| Formula | Symmetry | Method | Remark | Highest zone-center phonon [cm-1] |
|---|---|---|---|---|
| Hf$_2$Mg$_3$Ag$_6$SnSe$_6$S$_6$ | No. 2 | ML-r2SCAN+rVV10 | without LO-TO splitting | 347 |
| IrGe$_3$As$_2$ | No. 1 | ML-r2SCAN meta-GGA | without LO-TO splitting | 313 |
| LiBrO$_4$·3H$_2$O | No. 186 | ML-r2SCAN+rVV10 | without LO-TO splitting | 3766 |
| Ag$_2$InAlTe$_4$ | No. 7 | ML-r2SCAN meta-GGA | without LO-TO splitting | 301 |